Predictions of a model fitted to DFT for possibly hypothetical materials

compound, symmetry, theory, imaginary dielectric function ε2 (interband only) at 2 eV
tetragonal BaPr3Mg3Si5Ge3, "P4/mmm, no. 123", ML-r²SCAN, 19.0